Machine-learning estimates, not calculations

ML-r2SCAN+rVV10 predicts that Pt3Te4(0001) [R-3m]/RhTe(10-10) [P6_3/mmc] has a work of separation (WoS) of 0.42 J m⁻². ML-r2SCAN+rVV10 gives LaZn5(0001) [P6/mmm]/SrMg2Bi2(10-11) [P-3m1] (remark: this method failed a lab check: work of separation) a work of separation (WoS) of 1.16 J m⁻².